Q: What does ML-r2SCAN give for GdSiAsPH (space group Pca21) (temperature: 300)?
A: The mean κ_lat at 300 K with no phonon–isotope scattering (r2SCAN phonon BTE) is 9.5 W/(m K).

Q: What does ML-r2SCAN give for CaSiO3 (calcium metasilicate) (space group Pnma)?
A: The mean κ_lat at 300 K with no phonon–isotope scattering (r2SCAN phonon BTE) is 11.5 W/(m K).

Task: estimate the ML-r2SCAN result for Zr3Ba2O8 (space group P-1) (temp. 300 K).
Answer: κ_L (isotopically pure) 4.1 W/(m K)

Q: What does ML-r2SCAN give for Rh5Gd3O12 (space group P21) (temp. 300 K)?
A: The κ_L (isotopically pure) is 7.6 W/(m K).

Task: estimate the ML-r2SCAN+U result for Fe2Na3O7 (space group P321) (temp. 300 K).
Answer: κ_L (isotopically pure) 1.70 W/(m K)

Task: estimate the ML-r2SCAN result for Ba2BiO3Br (space group P-3m1) (temp. 300 K).
Answer: κ_L (isotopically pure) 2.28 W/(m K)

Q: What does ML-r2SCAN+rVV10 give for Sm2SrTe4 (space group I-42d)?
A: The mean κ_lat at 300 K with no phonon–isotope scattering (r2SCAN phonon BTE) is 0.94 W/(m K).

Q: What does ML-r2SCAN+rVV10 give for In3SeBr7 (space group P3m1) (temp. 300 K)?
A: The κ_L (isotopically pure) is 1.21 W/(m K).

Q: What does ML-r2SCAN give for P2O5 (phosphorus pentoxide) (space group P212121) (temp. 300 K)?
A: The κ_L (isotopically pure) is 5.4 W/(m K).

Q: What does ML-r2SCAN give for Y2Hf4O11 (space group C2/c) (at 300 K)?
A: The κ_L (isotopically pure) is 4.5 W/(m K).

Q: What does ML-r2SCAN give for AuAgY2O4 (space group P-6m2) (temp. 300 K)?
A: The κ_L (isotopically pure) is 12.2 W/(m K).

Task: estimate the ML-r2SCAN result for VLuO3 perovskite.
Answer: mean κ_lat at 300 K with no phonon–isotope scattering (r2SCAN phonon BTE) 5.6 W/(m K)

Q: What does ML-r2SCAN+rVV10 give for C2H8Cl3CuN (dimethylammonium trichlorocuprate) (space group Cc)?
A: The mean κ_lat at 300 K with no phonon–isotope scattering (r2SCAN phonon BTE) is 0.95 W/(m K).

Task: estimate the ML-r2SCAN result for RuCu2Nd2Ba14O20 (space group P312) (temperature: 300).
Answer: mean κ_lat at 300 K with no phonon–isotope scattering (r2SCAN phonon BTE) 1.45 W/(m K)

Q: What does ML-r2SCAN give for Mg2InPN4 (space group Pc) (temperature: 300)?
A: The mean κ_lat at 300 K with no phonon–isotope scattering (r2SCAN phonon BTE) is 29.3 W/(m K).

Q: What does ML-r2SCAN+rVV10 give for In2SiSe (space group I-42d) (temp. 300 K)?
A: The κ_L (isotopically pure) is 7.2 W/(m K).